* orthorhombic Cr5 O15 Ti1 Zn1 (space group Pnma): ML-r2SCAN+U elastic constant (C13) 31 GPa
* triclinic Bi1 F1 Nb2 (space group P-1): ML-r²SCAN elastic constant (C13) 55 GPa
* tetragonal Eu1 Pd2 Si2 (space group I4/mmm): ML-r²SCAN elastic constant (C13) 93 GPa
* monoclinic Ca3 N7 P3 (space group P2/c): ML-r²SCAN elastic constant (C13) 71 GPa
* orthorhombic As4 Hf1 La3 (space group Cmmm): ML-r2SCAN+rVV10 elastic constant (C13) 57 GPa
* trigonal Ca1 P2 Rh1 V1 (space group P3₂21): ML-r²SCAN elastic constant (C13) 77 GPa
* hexagonal Co4 Ga1 Mg1 P2 (space group P-6m2): ML-r²SCAN elastic constant (C13) 96 GPa
* orthorhombic Mn2 Sn1 Ti2 (space group Cmmm): ML-r²SCAN elastic constant (C13) 63 GPa
* Te5GaAl6 (space group C2/m): ML-r²SCAN elastic constant (C13) 22 GPa
* tetragonal Fe1 La1 Zn2 (space group P4/mmm): ML-r²SCAN elastic constant (C13) 51 GPa
* Ni4AgZn5 (space group P4/mmm): ML-r²SCAN elastic constant (C13) 141 GPa
* monoclinic Hf2 Ni1 Si2 (space group C2/m): ML-r²SCAN elastic constant (C13) 101 GPa